Surrogate-model predictions

[ML-DFT-r2SCAN] 4H-silicon carbide, migration of the As interstitial, q=+1: migration barrier = 2.53 eV
[ML-estimated DFT-HSE06] zincblende zinc telluride, pair made of a substitutional Na impurity at the Zn site and a Zn interstitial: pair binding energy (Na_Zn^1- + Zn_i^0 ⇌ (Na_Zn–Zn_i)^1-, energy released on pairing) = 0.24 eV